Estimated by a model fitted to DFT

ML-predicted r2SCAN+rVV10 gives the ZrO2(210) (polar orthorhombic hafnia type)–Tl(0001) interface (remark: this method failed a lab check: a work of adhesion's change between two substrates) a W_sep of 0.61 J m⁻². ML-predicted r2SCAN+rVV10 gives Fd-3m ScNi2(100) on top of Fm-3m MgO(100) (remark: this method failed a lab check: work of separation) a W_sep of 1.09 J m⁻². ML-predicted r2SCAN+rVV10 predicts that P-6m2 NbN(10-10) on top of F-43m InP(100) (remark: this method failed a lab check: work of separation) has a W_sep of 1.25 J m⁻². ML-predicted r2SCAN+rVV10 predicts that R-3m PtCoO2(0001) on top of Fmmm Cs2P3(001) (remark: this method failed a lab check: work of separation) has a W_sep of 1.12 J m⁻². ML-predicted r2SCAN+rVV10 predicts that the δ-MoN-type MoN(10−11)–Al(001) interface (remark: this method has passed no lab check, and failed one on pairs that react) has a W_sep of 3.07 J m⁻². ML-predicted r2SCAN+rVV10 gives P63/mmc Co(10-11) on Fm-3m Ir(111) a W_sep of 4.91 J m⁻². ML-predicted r2SCAN+rVV10 predicts that the N-terminated ε-Fe2N-type Ta2N(0001)–Pt3Sn(111) interface (remark: this method has passed no lab check, and failed one on pairs that react) has a W_sep of 2.32 J m⁻². ML-predicted r2SCAN+rVV10 gives Fm-3m Pt(111) on Immm Nb3B4(101) a W_sep of 5.23 J m⁻². ML-predicted r2SCAN+rVV10 gives P4/mmm TaRu(101) on top of Pnma Co2Si(101) a W_sep of 5 J m⁻². ML-predicted r2SCAN+rVV10 predicts that Cmcm FeAl6(001) on top of P21/m Ir4Si5(10-1) has a W_sep of 2.86 J m⁻². ML-predicted r2SCAN+rVV10 gives I-42d CdSiAs2(110) on Pnma MgB4(001) a W_sep of 1.8 J m⁻². ML-predicted r2SCAN+rVV10 predicts that Pnma NiSi(001) on P6/mmm YCu5(10-10) has a W_sep of 3.47 J m⁻². ML-predicted r2SCAN+rVV10 gives Pm-3m MgPd(110) on top of Pm-3m CsPbBr3(110) (remark: this method failed a lab check: work of separation) a W_sep of 0.55 J m⁻². ML-predicted r2SCAN+rVV10 gives P4mm BaTiO3(210) on top of P63mc CdS(11-20) a W_sep of 0.61 J m⁻². ML-predicted r2SCAN+rVV10 predicts that I4/m Nb5Se4(100) on I41/amd Sn(110) has a W_sep of 0.8 J m⁻². ML-predicted r2SCAN+rVV10 predicts that R-3m SrNiF6(10-10) on top of I41/a CaMoO4(112) has a W_sep of 0.69 J m⁻². ML-predicted r2SCAN+rVV10 gives I4/mcm Nb5Si3(101) on top of R-3m B6O(01-12) (remark: this method failed a lab check: work of separation) a W_sep of 4.17 J m⁻². ML-predicted r2SCAN+rVV10 predicts that Pnnm RuSb2(010) on Fddd Ag2SO4(001) has a W_sep of 1.1 J m⁻². ML-predicted r2SCAN+rVV10 predicts that I4/mmm NbPd3(112) on top of Pnma PdGe(011) has a W_sep of 2.78 J m⁻². ML-predicted r2SCAN+rVV10 predicts that P63/mmc Ru(10-11) on top of R-3m Ba3P2O8(0001) (remark: this method failed a lab check: work of separation) has a W_sep of 0.78 J m⁻². ML-predicted r2SCAN+rVV10 predicts that the tugarinovite-type MoO2(−101)–In(101) interface (remark: this method has passed no lab check, and failed one on pairs that react) has a W_sep of 0.75 J m⁻². ML-predicted r2SCAN+rVV10 gives P63/mmc Zn(0001) on top of P-421c Pd4Se(001) a W_sep of 3.32 J m⁻². ML-predicted r2SCAN+rVV10 predicts that P63/mmc Nb4AlC3(0001) on top of P6/mmm SrAg5(0001) has a W_sep of 2.77 J m⁻². ML-predicted r2SCAN+rVV10 predicts that Fm-3m YSb(100) on top of Fm-3m Pd(100) has a W_sep of 2.89 J m⁻².